Crystal, Method, Remark, Electron barrier [eV]
SiGe (110) covered by Nb₃Rh, ML-r2SCAN with HSE06 band edges, this method failed a lab check, 0.62
ZnO (0001) covered by Dy, ML-r2SCAN with HSE06 band edges, this method failed a lab check; 4f levels left out, 0.10
ZnO (0001) covered by NbB₂, ML-r2SCAN with HSE06 band edges, this method failed a lab check, -0.25
"Si (001) covered by ZrRh₃, with segregated La", ML-r2SCAN with HSE06 band edges, this method failed a lab check, 0.48
diamond (110) covered by Mo, ML-r2SCAN with HSE06 band edges, this method failed a lab check, 4.34
ZnO (0001̄) covered by TaMoN, ML-r2SCAN with HSE06 band edges, this method failed a lab check, 0.15
6H-SiC (0001̄) covered by TiCu, ML-r2SCAN with HSE06 band edges, this method failed a lab check, 0.80
YCu2 on CdTe(110), ML-r2SCAN with HSE06 band edges, this method failed a lab check, -0.08
SiGe (001) covered by PtPb₄, ML-r2SCAN with HSE06 band edges, this method failed a lab check, 0.81
NbIr3 on H-terminated diamond(001), ML-r2SCAN with HSE06 band edges, this method failed a lab check, 4.67
NiSi on c-BN(001), ML-r2SCAN with HSE06 band edges, this method failed a lab check, 3.03
NbRh3 on Ge(001), ML-r2SCAN with HSE06 band edges, this method failed a lab check, 0.58
SiGe (110) covered by NiAs, ML-r2SCAN with HSE06 band edges, this method failed a lab check, 0.69
c-BN (110) covered by PdCu, ML-r2SCAN with HSE06 band edges, this method failed a lab check, 2.92
"HfW2 on Si(001), with segregated Ba", ML-r2SCAN with HSE06 band edges, this method failed a lab check, 0.23
PtPb4 on GaN(0001), ML-r2SCAN with HSE06 band edges, this method failed a lab check, 0.81
SrVO3 on AlN(000-1), ML-r2SCAN with HSE06 band edges, this method failed a lab check, 4.32
YB12 on Si(111), ML-r2SCAN with HSE06 band edges, this method failed a lab check, 0.46
YCu2 on BAs(001), ML-r2SCAN with HSE06 band edges, this method failed a lab check, 1.08
AlN (101̄0) covered by Ca₅Si₃, ML-r2SCAN with HSE06 band edges, this method failed a lab check, 2.50
ZrRuSi on CdS(000-1), ML-r2SCAN with HSE06 band edges, this method failed a lab check, 0.45
InP (110) covered by V₃Sb, ML-r2SCAN with HSE06 band edges, this method failed a lab check, 0.37
AlSb (001) covered by YGa₂, ML-r2SCAN with HSE06 band edges, this method failed a lab check, 0.75
AlGaN₂ (0001̄) covered by BaGe, ML-r2SCAN with HSE06 band edges, this method failed a lab check, 2.55
Hf2Ni on O-terminated diamond(110), ML-r2SCAN with HSE06 band edges, this method failed a lab check, 3.00
"Si (111) covered by ZrNi₂Ga, with segregated Se", ML-r2SCAN with HSE06 band edges, this method failed a lab check, 0.34
YTe on BeTe(001), ML-r2SCAN with HSE06 band edges, this method failed a lab check, 1.67
3C-SiC (110) covered by PdGa, ML-r2SCAN with HSE06 band edges, this method failed a lab check, 0.76
Al on ZnO(000-1), ML-r2SCAN with HSE06 band edges, this method failed a lab check, -0.35
ScAs on BP(110), ML-r2SCAN with HSE06 band edges, this method failed a lab check, 1.33
Ca5Sb3 on AlN(0001), ML-r2SCAN with HSE06 band edges, this method failed a lab check, 1.70
3C-SiC (110) covered by Er, ML-r2SCAN with HSE06 band edges, this method failed a lab check; 4f levels left out, 0.68